# Machine-learning estimates for possibly hypothetical materials (not calculations)

| Compound | Space group | Functional | Static dielectric constant |
|---|---|---|---|
| barium thulium oxide (BaTm2O4) | Pnma | ML-r²SCAN | 17 |
| FeTeO4·H2O | C2/c | ML-r²SCAN+U and HSE06 | 9 |
| double perovskite barium zinc tungstate | - | ML-r²SCAN | 30 |
| barium strontium magnesium antimonide (BaSrMgSb2) | Cmc2_1 | ML-r²SCAN+rVV10 and HSE06 | 15 |